Machine-learning estimates, not calculations

alpha-Al2O3, Li occupying one Al site adjacent to Ta at a site normally held by Al by ML-estimated HSE06 -> binding energy (positive if they attract) (Li_Al(0) + Ta_Al(+2) → Li_Al–Ta_Al(+2)) 0.7 eV
crystalline InGaZnO4, with Ga and Zn ordered in rows, complex of a Ge_Zn substitution and a Nb_Zn substitution by ML-estimated HSE06 -> pair binding energy (Ge_Zn(+2) + Nb_Zn(+3) → Ge_Zn–Nb_Zn(+5)) -1.54 eV